Estimates for ideal, clean interfaces

Calculations on trigonal SiO2 (10-10) with a B2 HoHg (110) overlayer with ML-estimated r2SCAN+rVV10 (remark: this method failed a lab check: work of separation) yield a work of separation of 3.13 J/m².